Machine-learning estimates for materials that may not exist:

When Ta₃Al₄ in #139 is calculated with ML-r2SCAN, the plasma frequency is 4.10 eV.
We ran ML-r2SCAN on Sr₄Co₂Zn₅ in #10 and found that its plasma frequency is 2.61 eV.
When Mg₁₆Ir₂₁Rh₃ in #63 is calculated with ML-r2SCAN, the plasma frequency is 4.30 eV.
We ran ML-r2SCAN on Y5IrTe4 in P1 and found that its plasma frequency is 1.18 eV.
When Ni9PdBi2 in P4/mmm is calculated with ML-r2SCAN, the plasma frequency is 2.91 eV.
We ran ML-r2SCAN on Sb₈PtAu₇ in #185 and found that its plasma frequency is 4.04 eV.
We ran ML-r2SCAN on Zn₃Ni₄Sn₄Pd₆Ru in #2 and found that its plasma frequency is 4.25 eV.
We ran ML-r2SCAN on Ta6Be2Nb4Bi5B3 in P4/mmm and found that its plasma frequency is 3.22 eV.